Surrogate-model predictions for possibly hypothetical materials (not calculations)

Compound  Symmetry  System  Functional  Surface energy [J/m²]
silicon dioxide (SiO2)  Pbcn, No. 60  (110) face  ML-r²SCAN+rVV10  1.6
ScGa3S6  P31  (01-12) surface  ML-DFT-r2SCAN  0.5
LiNa2Sb  Fm-3m, No. 225  (110) face  ML-r²SCAN+rVV10  0.6
LaBr2F  P63cm, No. 185  (11-20) face  ML-r²SCAN+rVV10  0.3
CaIn2O2  P21/c, No. 14  (101) face  ML-DFT-r2SCAN  0.5
(N2O)(SO2F2)2  P1  (012) surface  ML-r²SCAN+rVV10  0.1
Y3Pb  Cmcm, No. 63  (001) face  ML-DFT-r2SCAN  1.0
CsAs2Cl7  Pnma  (001) surface  ML-r²SCAN+rVV10  0.2
Au2TaIn  Fm-3m, No. 225  (211) face  ML-DFT-r2SCAN  0.9
AgCaAlTe3  Cm  (100) surface  ML-r²SCAN+rVV10  0.4
Y2NiIr2  Immm, No. 71  (123) face  ML-r²SCAN+rVV10  1.8
Sr2PdAl7  P-4m2, No. 115  (112) face  ML-DFT-r2SCAN  0.9
Th3B2C3  Cmmm, No. 65  (110) face  ML-r²SCAN+rVV10  1.5
ordered Hf0.5Zr0.5Nb  Cmm2, No. 35  (021) face  ML-DFT-r2SCAN  1.9
AuSiNS  P21, No. 4  (110) face  ML-r²SCAN+rVV10  0.8
Sr2GaVO6  Fm-3m, No. 225  (221) face  ML-DFT-r2SCAN  1.1
Na2PdB  Cmcm  (310) surface  ML-r²SCAN+rVV10  0.5
MnO(PO4)  C2/c, No. 15  (100) face  ML-DFT-r2SCAN  0.6
Y2Cu4BiB5  P3m1, No. 156  (01-12) face  ML-DFT-r2SCAN  1.3
Er3As2Se  P-3m1, No. 164  (10-12) face  ML-r²SCAN+rVV10  0.9
CeYBr5  P21/m  (016) surface  ML-DFT-r2SCAN  0.1
Sr2CaTi2N2  P21/m, No. 11  (001) face  ML-DFT-r2SCAN  0.4
CrP2S6  R3, No. 146  (0001) face  ML-DFT-r2SCAN  0.1
scandium tantalate (ScTaO4)  P21/c, No. 14  (110) face  ML-DFT-r2SCAN  1.1